crystal; space group; theory; ε∞
Ca6Nb4GeTeO15; P21; ML-r2SCANh; 5.07
tetragonal ZnNiTa₄O₁₂; P4/m; ML-HSE06 hybrid DFT; 4.69
Ag16BiCu8P7S32; I-4; ML-HSE06 hybrid DFT; 6.82
trigonal B₂O₃; P3₁21; ML-HSE06 hybrid DFT; 2.58